TiCu₃Te₂Se₆S₃ [P2₁/m]
functional: ML-r²SCAN
plasma frequency: 1.57 eV

Sr₂MgTeO₆ [P2₁/c], Sr vacancy (V_Sr) diffusion, ion charge: 2, path: the easiest
functional: ML-HSE06 on a learned potential's paths
activation barrier for hopping: 2.98 eV